Learned estimates of DFT results for possibly hypothetical materials (not calculations):

Ba<sub>4</sub>Sr<sub>2</sub>Nb<sub>2</sub>O<sub>11</sub> (I4/mmm) by ML-r²SCAN → average electron effective mass 0.9 m₀
amorphous Bi86La14 oxynitride with 11% N by ML-r²SCAN (remark: a learned potential made the glass) → low-frequency dielectric constant 24
Pt<sub>2</sub>P(312) slab (I4/mcm) by ML-RPBE → γ<sub>surf</sub> 0.6 J m⁻²
double-layer NbMoS<sub>4</sub> by ML-r2SCAN+rVV10 (remark: this method failed a lab check) → work of separation W<sub>sep</sub> 0.38 J m⁻²
Pd (Fm-3m), dilute Mo solute by ML-r²SCAN → heat of solution ΔH<sub>sol</sub> from the pure element -0.7 eV
Ce<sub>6</sub>SiO<sub>12</sub> (R-3) by ML-HSE → predicted band gap E<sub>g</sub> 0.0 eV
amorphous Zr35Te57Se8 by ML-r2SCAN+rVV10 (remark: a learned potential made the glass) → modulus of elasticity 36 GPa
CdIn2GeP4 (Pmn21), at 300 K by ML-r2SCAN+rVV10 → isotopically pure lattice thermal conductivity 20 W m⁻¹ K⁻¹
NpI<sub>2</sub>Cl (C2/m) by ML-r2SCAN+rVV10 → average electron effective mass 9 m₀
SrF<sub>2</sub>(110) with a Pb(001) overlayer by ML-r2SCAN+rVV10 with HSE06 band edges → n-type Schottky barrier height 4.1 eV
Ge<sub>0.875</sub>Sn<sub>0.125</sub>/Si<sub>0.5625</sub>Ge<sub>0.3125</sub>Sn<sub>0.125</sub> heterojunction on GaAs(110) by ML-HSE06 with spin–orbit coupling (remark: this method failed a lab check) → valence-band edge of the first layer above that of the second layer 0.5 eV
Y<sub>7</sub>V<sub>8</sub>SbO<sub>32</sub> (P6<sub>3</sub>) by ML-r²SCAN → ΔE<sub>f</sub> -3.1 eV atom⁻¹
MgNb2ZnB8 (Cmm2) by ML-r²SCAN → shear modulus 174 GPa
amorphous Se-Ge-Si (34 at.% Ge and 7 at.% Si, balance Se) by ML-r2SCAN+D3 (remark: a learned potential made the glass) → energy of formation -0.2 eV atom⁻¹
Ba<sub>2</sub>Zr<sub>2</sub>NiSn<sub>2</sub>N<sub>7</sub> (P1) by ML-HSE → high-frequency dielectric constant 6.5
InSb(110)/FeN(110) (F-43m) stack by ML-r2SCAN+rVV10 (remark: this method failed a lab check) → W<sub>sep</sub> 1.2 J m⁻²
AgGaSe2 (I-42d), Tm on Ag's site, in the growth that favours it most by ML-r2SCAN with HSE06 band edges (remark: further charges may be stable) → ΔH<sub>f</sub> (E<sub>F</sub> = E<sub>VBM</sub> + E<sub>g</sub>/2) 1.6 eV
Rh<sub>2</sub>Au<sub>2</sub>Sn(111) slab (P4/mbm) by ML-r2SCAN+rVV10 → workfunction 4.9 eV
SrY<sub>3</sub>Si<sub>4</sub> (Ibam) by ML-r2SCAN+rVV10 → bulk modulus B<sub>0</sub> 77 GPa
BaV<sub>2</sub>Bi<sub>6</sub>P<sub>2</sub>O<sub>20</sub> (C2/c), vacant bismuth site (Va<sub>Bi</sub>), in the growth limit that most favours this defect by ML-r2SCAN with HSE06 band edges (remark: further charges may be stable) → ΔH<sub>f</sub> (E<sub>F</sub> = E<sub>VBM</sub> + E<sub>g</sub>/2) 2.1 eV
TcClF<sub>3</sub> (P2<sub>1</sub>) by ML-r2SCAN+rVV10 → average electron effective mass 15 m₀
Am<sub>4</sub>Bi<sub>3</sub>(100) slab (I-43d) by ML-r²SCAN → workfunction 3.3 eV
Al<sub>2</sub>GaP<sub>3</sub> (P6<sub>3</sub>mc), temperature: 300 by ML-r2SCAN+rVV10 → Tr(κ<sub>L</sub>)/3 of the isotopically pure material at room temperature (BTE, r2SCAN functional) 58 W m⁻¹ K⁻¹
HgCd<sub>2</sub>S<sub>3</sub>(010) slab (Imm2) by ML-r2SCAN+rVV10 → γ<sub>surf</sub> 0.5 J m⁻²